# Predictions of a model fitted to DFT for known or invented materials (not simulated directly)

We ran ML-r2SCAN meta-GGA on amorphous Mo62Cr38 (remark: a learned potential made the glass; the modulus is about 15% above a fully relaxed glass's) and found that its modulus of elasticity is 146 GPa.

We ran ML-r2SCAN meta-GGA on the (001) surface of Ba2CuWO6 in I4/m and found that its specific surface energy is 1.0 J/m².

When the (0001) surface of Ti4Hg4N3 in P-3m1 is calculated with ML-r2SCAN meta-GGA, the vacuum work function is 4.5 eV.

We ran ML-r2SCAN meta-GGA on In3Ir/a-HfO2 (remark: a learned potential made the glass) and found that its unrelaxed W_sep is 0.5 J/m².

We ran ML-r2SCAN+rVV10 on C12H16CdS2O8 in Pmmm and found that its hole mass is 4 mₑ.

When KTa3O8 in P21/m is calculated with ML-r2SCAN+rVV10, the κL (avg., isotopically pure, 300 K, r2SCAN-BTE) is 2.6 W/(m K).

We ran ML-r2SCAN and r2SCAN+rVV10 on CaSb4Te6S in P-3m1 and found that its static dielectric constant ε0 is 115.

We ran ML-r2SCAN meta-GGA on Cu6GeO8 in Fm-3m (T = 300 K) and found that its κL (isotopically pure) is 13 W/(m K).